## BiKP2S6 in P2_1, V(K), under the most favorable growth conditions for the defect
ML-r²SCAN+rVV10 with HSE06 band edges results
remark: further charges may be stable
E_form (EF at midgap): 0.0 eV

## CaSe3Zr in Pnma, N(Se), under the most favorable growth conditions for the defect
ML-r²SCAN with HSE06 band edges results
remark: further charges may be stable
E_form (EF at midgap): 1.4 eV

## Zn2Th3O8 in P4332, O vacancy
an ML model of the study of a defect (r²SCAN, against HSE06's band edges) results
remark: further charges may be stable
E_form (mid-gap Fermi level, growth conditions favoring the defect): 0.4 eV

## AlKLa2Se5 in P2, V(K), under the most favorable growth conditions for the defect
ML-r²SCAN with HSE06 band edges results
remark: further charges may be stable
E_form (EF at midgap): 0.2 eV